Machine-learning estimates, not calculations

{"compound": "bixbyite In2O3", "system": "W-Li pair (W_In–Li_i)", "method": "ML-HSE06", "remark": "shallow levels aren't counted", "transition level above valence band (+3/+2) [eV]": 2.55}
{"compound": "zincite (ZnO)", "system": "P-Be pair (P_Zn–Be_i)", "method": "ML-HSE06", "binding energy (positive if they attract) (P_Zn(+1) + Be_i(+2) → P_Zn–Be_i(+3)) [eV]": -0.72}
{"compound": "monoclinic HfO2", "space_group": "P21/c", "system": "Sn-Ni pair (Sn_Hf–Ni_i)", "method": "ML-estimated HSE06", "remark": "shallow levels aren't counted", "transition level above valence band (+1/0) [eV]": 3.14}
{"compound": "4H-SiC", "system": "B-K pair (B_C–K_i)", "method": "ML-HSE06", "binding energy (positive if they attract) (B_C(0) + K_i(+1) → B_C–K_i(+1)) [eV]": 0.49}
{"compound": "monoclinic ordered Hf0.5Zr0.5O2", "space_group": "Pc", "system": "Li-Si pair (Li_Hf–Si_Zr), ordered alloy structure", "method": "ML-HSE06", "remark": "shallow levels aren't counted", "transition level above valence band (-1/-3) [eV]": 1.76}
{"compound": "rhombohedral AlLaO3", "space_group": "R-3c", "system": "interstitial Pd (Pd_i) diffusion, rhombohedral, +1 charge state", "method": "estimated r2SCAN", "migration barrier [eV]": 1.72}
{"compound": "wurtzite AlN", "system": "As-vacancy pair (As_Al–V_Al)", "method": "ML-HSE06", "remark": "shallow levels aren't counted", "transition level above valence band (+2/+1) [eV]": 0.73}
{"compound": "CuAu-I ordered InGaAs2", "space_group": "P-4m2", "system": "Sr on In's site next to interstitial F, an ordered alloy", "method": "ML-HSE06", "remark": "shallow levels aren't counted", "transition level above valence band (0/-2) [eV]": 0.38}
{"compound": "zinc-blende GaAs", "system": "As-Fe pair (As_Ga–Fe_i)", "method": "ML-HSE06", "binding energy (positive if they attract) (As_Ga(+1) + Fe_i(+1) → As_Ga–Fe_i(+2)) [eV]": 0.07}
{"compound": "θ-Al2O3", "space_group": "C2/m", "system": "S-Li pair (S_O–Li_i)", "method": "surrogate HSE06", "binding energy (positive if they attract) (S_O(0) + Li_i(-1) → S_O–Li_i(-1)) [eV]": 0.54}
{"compound": "zinc-blende GaP", "system": "S-Ta pair (S_P–Ta_Ga)", "method": "ML-estimated HSE06", "remark": "shallow levels aren't counted", "transition level above valence band (+3/+2) [eV]": 0.14}
{"compound": "orthorhombic Si2N2O", "space_group": "Cmc21", "system": "Cu-H pair (Cu_i–H_i)", "method": "ML-predicted HSE06", "remark": "shallow levels aren't counted", "transition level above valence band (+2/0) [eV]": 2.62}
{"compound": "cubic BAs", "space_group": "F-43m", "system": "Mn-vacancy pair (Mn_B–V_As)", "method": "surrogate HSE06", "remark": "shallow levels aren't counted", "transition level below conduction band (+1/0) [eV]": 1.43}
{"compound": "c-Si", "system": "Cu-H pair (Cu_i–H_i)", "method": "ML-estimated HSE06", "binding energy (positive if they attract) (Fermi level at the valence band's top) [eV]": -0.21}
{"compound": "cubic Ge", "space_group": "Fd-3m", "system": "interstitial Ru (Ru_i) diffusion, diamond-cubic, +1 charge state", "method": "surrogate r2SCAN", "migration barrier [eV]": 0.59}
{"compound": "hexagonal La2O3", "space_group": "P-3m1", "system": "C-Sr pair (C_La–Sr_La)", "method": "estimated HSE06", "binding energy (positive if they attract) (C_La(+2) + Sr_La(-1) → C_La–Sr_La(+1)) [eV]": 0.68}